formula  space group  system  functional  remark  transition level below conduction band (0/-1) [eV]
Nb2S9  P-1  interstitial H  ML-r²SCAN+rVV10 with HSE06 band edges  further charges may be stable  1.40
rhombohedral AlSe  R3m  V(Se)  ML-DD-RSH-CAM  further charges may be stable  0.67
cubic SSe3Zn4  P-43m  N(Se)  ML-r²SCAN with HSE06 band edges  further charges may be stable  2.47
monoclinic O5Te2Zn  P21/c  Te(i)  ML-r²SCAN with HSE06 band edges  further charges may be stable  1.69
rhombohedral ErKO2  R-3m  N(O)  ML-r²SCAN with HSE06 band edges  further charges may be stable; 4f levels left out  3.10
rhombohedral AlB6Ba6GdO18  R-3  N(O)  ML-r²SCAN with HSE06 band edges  further charges may be stable  3.88
trigonal GeO7Sb4  P-3m1  V(Sb)  ML-r²SCAN+rVV10 with HSE06 band edges  further charges may be stable  2.13
monoclinic BRbSe3  P21/c  H(i)  ML-DD-RSH-CAM  further charges may be stable  1.85
tetragonal In15NaS8Se15  I-4m2  V(S)  ML-HSE06  further charges may be stable  0.01
Ag2Ga2Te3S  C2  P on S's site  ML-r²SCAN+rVV10 with HSE06 band edges  further charges may be stable  1.12
tetragonal Be2Cd3S4Te  I-4m2  V(Te)  ML-r²SCAN+rVV10 with HSE06 band edges  further charges may be stable  0.64
rhombohedral Mg2O3PdSe3SrZn2  R3m  V(Zn)  ML-DD-RSH-CAM  further charges may be stable  1.27
PdHfO4  C2/m  F on O's site  ML-HSE06  further charges may be stable  0.43
monoclinic As3PSi2Zn2  C2  Fe(Zn)  ML-r²SCAN with HSE06 band edges  further charges may be stable  0.51
monoclinic NbS4  C2/c  N(S)  ML-HSE06  further charges may be stable  0.73
Ruddlesden-Popper F7K3Zn2  -  S(F)  ML-HSE06  further charges may be stable  3.51